Estimates for ideal, clean interfaces

| Formula | Functional | Separation work [J/m²] |
|---|---|---|
| FePt(001) on top of CrO$_{2}$(100) | surrogate r2SCAN+rVV10 | 2.73 |
| NbSe$_{2}$(0001) on top of Cr$_{5}$B$_{3}$(101) | surrogate r2SCAN+rVV10 | 2.06 |